Surrogate-model predictions

Within estimated r2SCAN+rVV10, pyrochlore Bi₂Ir₂O₇ (111) on top of cubic Cs₂PtCl₆ (111) (remark: this method failed a lab check: work of separation) is found to have a W_sep of 0.86 J/m^2.
Co (0001) deposited on TaC (001) was studied in estimated r2SCAN+rVV10 (remark: this method has passed no lab check, and failed one on pairs that react), where its W_sep equals 3.17 J/m^2.